Estimates, from a fitted model

compound | ML-estimated band gap E_g [eV]
Fe4O12Zr3 (P1, #1) = 1.97
CaWO3 = 0.59
Mg2LiNdO4 = 5.62
CsSrNbS4 = 2.82
FeSClO3 = 3.28
RuPO (P21/c) = 1.51
NaPr2AgS4 = 2.17
Y0.07Cd0.9Sb0.1Te0.93 = 1.25